ML-r2SCAN gives cubic SrTiF6(100) surface [Fm-3m] a surface energy of 0.3 J/m².
ML-r2SCAN+U gives InAlCrF6 [R32] an estimated band gap of 2.6 eV.
ML-r2SCAN predicts that monoclinic Ca(IO3)2 [Cm] has an electron effective mass of 1.5 electron masses.
ML-r2SCAN+rVV10 gives germanium-phosphorus-tellurium-sulfur glass (31 at.% Ge, 12 at.% P, 18 at.% Te and 39 at.% S) (remark: a learned potential made the glass) a density of 3.7 g/cm³.
ML-r2SCAN with HSE06 band edges predicts that MgGa2 on SiGe(110) (remark: this method failed a lab check) has an electron barrier of 0.8 eV.
ML-r2SCAN+rVV10 and HSE06 gives monoclinic Cs4Ge(P2S6)2 [C2/c] an electronic permittivity of 3.9.
ML-r2SCAN gives tetragonal Ca2PdCd [P4mm] a phonon-limited resistivity at 300 K of 13 μΩ cm.
ML-r2SCAN predicts that a neutral missing O atom in rhombohedral Bi6TeO12 [R-3] (O-rich conditions) has a formation energy of 2.3 eV.
ML-r2SCAN gives V-doped Ru at 600 K a free energy of segregation to grain boundaries of -0.2 eV.
ML-r2SCAN gives Th8C2As3 [C2/m] a phonon-limited resistivity at 300 K of 95 μΩ cm.
ML-r2SCAN with hybrid band edges gives the amorphous B0.9Y0.1O0.91N0.39/GaN interface (remark: a learned potential made the glass; this method failed a lab check) an electron barrier of 3.7 eV.
ML-r2SCAN with HSE06's shift gives germanium-silicon-arsenic-selenium glass (9 at.% Ge, 9 at.% Si, 13 at.% As and 69 at.% Se) (remark: a learned potential made the glass; this method failed a lab check) an estimated Tauc gap of 1.8 eV.